A neutral O-site vacancy in In₂Ti₃O₉ in Pnma (O-rich chemical potentials) was studied in ML-r²SCAN, where its formation energy equals 4.07 eV.
Within ML-HSE, BaIrSeO₆ in P312 is found to have an estimated band gap of 1.62 eV.
Within ML-r2SCAN with hybrid band edges, amorphous Al0.6Si0.4O0.38N0.88 on monolayer WSe2 (remark: a learned potential made the glass; this method failed a lab check) is found to have an electron barrier of 1.19 eV.
KCeY₂SnSe₆ in P4mm was studied in ML-HSE, where its electronic permittivity equals 6.42.